These calculated values have been blurred a little, so none is exact.

For K hopping between interstitial positions in tetragonal OSn (P4/nmm, q=+1), approximate HSE06 gives the migration barrier in the (0 0 1) plane as about 0.05 eV.
Approximate HSE06 (+1/-1) defect level above the top of the valence band for As on Si's site next to Ge on Si's site in α-quartz SiO2 (P3221): about 4.57 eV.
As for Cu on Zn's site next to interstitial H in wurtzite ZnO (P63mc), the E_b (p-type limit, E_F = E_v, positive means attraction) with approximate HSE06 comes out at about 0.20 eV.
The energy per unit area to separate the interface into unrelaxed slabs obtained with approximate r2SCAN+rVV10 for monolayer BiOI on Au(111) is about 0.41 J/m^2.
The CBO (SiO₂ relative to ScTaO₄) that approximate r2SCAN+rVV10 with HSE06 band edges assigns to the SiO₂ (110) (I4̄2d)/monoclinic ScTaO₄ (010) heterojunction is 1.25 eV.
Approximate r2SCAN | Ge on (111) Si with P substitution for either Ge or Si at the interface (1.95×10¹⁴ per cm²) | segregation energy from bulk Ge | about -0.31 eV
In the approximate r2SCAN+rVV10 with HSE06 band edges description of I-42d CuGaTe2(110) on Fm-3m Cs2ZrCl6(110), the VBO (CuGaTe₂ relative to Cs₂ZrCl₆) is 2.99 eV.
For the complex formed by a La-for-Hf substitution and a W-for-Hf substitution in monoclinic HfO₂ (P2₁/c) (remark: some electrons of La_Hf–W_Hf(-4) may be the host's own; some electrons of W_Hf(-3) may be the host's own), the approximate HSE06 E_b (La_Hf⁻¹ + W_Hf⁻³ → (La_Hf-W_Hf)⁻⁴, positive means attraction) is about 0.1 eV.
Property: (+1/0) defect level above the top of the valence band; system: Fe on Ga's site next to In on Ga's site in beta-Ga2O3 (C2/m); approximate HSE06 value: about 0.76 eV.
Within approximate r2SCAN (Ansatz, on a learned potential's structure, coarse mesh, spin orbit: True), the segregation energy per defect for W Σ5(100) twist GB + N_i (site 2) comes to -3.44 eV.
Method: approximate r2SCAN (Ansatz, on a learned potential's structure, mesh ang: 32); property: segregation energy per defect; structure: a Cu Σ11(113) GB with a vacancy at the compressed site (2× supercell); value: about 0.26 eV.
If approximate r2SCAN is used for the Si₀.₅Ge₀.₅/Ge(001) heterojunction with an interfacial Ge or Si atom replaced by Tl (1.55×10¹⁴ per cm²) (remark: the alloy is an ordered stand-in), the resulting transfer energy from bulk Ge to bulk Si₀.₅Ge₀.₅ is about 0.26 eV.
Note on the complex formed by an O-for-As substitution and a Te-for-As substitution in zinc-blende AlAs: metastable (+2/+1) defect level below the bottom of the conduction band with approximate HSE06 is about 1.18 eV.
For the Zr₃Cu₄Si₂/Si (110) interface (remark: this method failed its lab check), the hole injection barrier at the approximate r2SCAN with HSE06 band edges level of theory is 1.2 eV.
For the Mo₂B/CdTe (001) interface (remark: this method failed its lab check), approximate r2SCAN with HSE06 band edges gives the electron injection barrier as 0.3 eV.
